Learned estimates of DFT results (not calculations):

Calculations on α-Al(111) grown on cubic Mo₃Si(111) with ML-r2SCAN+rVV10 yield a Φ(Al) − Φ(Mo₃Si) of 0.07 eV.

With ML-r2SCAN+rVV10, we obtain for cubic Laves phase ScNi₂(100) grown on β-WP₂(111) a Φ(ScNi₂) − Φ(WP₂) of -0.66 eV.

Calculations on TiSi₂(010) (Cmcm) grown on fcc Cu(111), fit 3 with ML-r2SCAN+rVV10 yield a Φ(TiSi₂) − Φ(Cu) of -0.54 eV.

With ML-r2SCAN+rVV10, we obtain for cubic Ca(110) grown on orthorhombic Y₃Ge₅(010) a Φ(Ca) − Φ(Y₃Ge₅) of -1.23 eV.

Calculations on C2/m NbSb2(20-1) on C2/m Ni3Sn4(100) with ML-r2SCAN+rVV10 yield a Φ(NbSb₂) − Φ(Ni₃Sn₄) of 0.52 eV.

With ML-r2SCAN+rVV10, we obtain for hexagonal Ti₂AlC(0001) grown on hexagonal ZrNi₃(101̄1) a Φ(Ti₂AlC) − Φ(ZrNi₃) of 0.22 eV.

With ML-r2SCAN+rVV10, we obtain for Pm-3m FeRh(110) on Fm-3m TaC(100) a Φ(FeRh) − Φ(TaC) of 1.29 eV.

With ML-r2SCAN+rVV10, we obtain for orthorhombic Zr₂Se(100) grown on tetragonal TiGa₃(101) a Φ(Zr₂Se) − Φ(TiGa₃) of -0.53 eV.